Surrogate-model predictions for materials that may not exist (not first-principles results)

- SnTa2TeO10 in P1, I on Te's site: ML-hybrid DFT (HSE06) (remark: further charges may be stable) (0/+) charge transition level above the VBM 1.75 eV
- NaGaTe2 in Pna2_1, F-for-Te substitution: ML-DD-RSH-CAM (remark: further charges may be stable) (0/+) charge transition level above the VBM 1.49 eV
- AsP2SO10 in Fdd2, Li interstitial: ML-hybrid DFT (HSE06) (remark: further charges may be stable) (0/+) charge transition level above the VBM 2.87 eV
- La3NdHf4O14 in R-3m, missing La atom: ML-DD-RSH-CAM (remark: further charges may be stable; 4f levels left out) (0/+) charge transition level above the VBM 1.90 eV
- BaSb2As2O7 in R32, missing O atom: ML-r2SCAN with HSE06 band edges (remark: further charges may be stable) (0/+) charge transition level above the VBM 1.56 eV
- GeSiS4 in I-4, Cl-for-S substitution: ML-r2SCAN with HSE06 band edges (remark: further charges may be stable) (0/+) charge transition level above the VBM 2.15 eV
- Sb2Te2S in R-3m, H interstitial: ML-hybrid DFT (HSE06) (remark: further charges may be stable) (0/+) charge transition level above the VBM 0.42 eV
- SrMg2N2 in P-3m1, missing N atom: ML-hybrid DFT (HSE06) (remark: further charges may be stable) (0/+) charge transition level above the VBM 2.94 eV
- Bi2Se2S in R3m, H interstitial: ML-r2SCAN+rVV10 with HSE06 band edges (remark: further charges may be stable) (0/+) charge transition level above the VBM 1.08 eV
- Na3AlTe3 in Cmce, Pr on Na's site: ML-hybrid DFT (HSE06) (remark: further charges may be stable; 4f levels left out) (0/+) charge transition level above the VBM 2.22 eV
- AgIn3P2Se2 in P-4m2, H interstitial: ML-r2SCAN+rVV10 with HSE06 band edges (remark: further charges may be stable) (0/+) charge transition level above the VBM 0.92 eV
- NdVO4 in P21/c, Mo on V's site: ML-r2SCAN with HSE06 band edges (remark: further charges may be stable; 4f levels left out) (0/+) charge transition level above the VBM 4.02 eV